Learned estimates of DFT results (not calculations)

[ML-DFT-r2SCAN] a-Fe62Co34Nb4 (remark: a learned potential made the glass): density = 8.12 g/cm³